melt-quenched amorphous Ge<sub>0.46</sub>Si<sub>0.06</sub>Sb<sub>0.14</sub>S<sub>0.34</sub>
functional: ML-r2SCAN+rVV10
remark: a learned potential made the glass
mean bond length: 2.441 Å

SrSi2As2 (space group P4212), at 300 K
functional: ML-r2SCAN+rVV10
heat capacity weighted anharmonic linewidth percent of frequency: 1.62